| compound | theory | remark | electron barrier [eV] |
|---|---|---|---|
| ScCu on InAlAs2(001) | ML-r2SCAN with HSE06 band edges | this method failed a lab check | 0.26 |
| titanium monoselenide/germanium(111) Schottky junction | ML-r2SCAN with HSE06 band edges | this method failed a lab check | 0.59 |
| TaPt3/3C-SiC(001) Schottky junction | ML-r2SCAN with HSE06 band edges | this method failed a lab check | 0.76 |
| ScNi5/germanium(001) Schottky junction | ML-r2SCAN with HSE06 band edges | this method failed a lab check | 0.41 |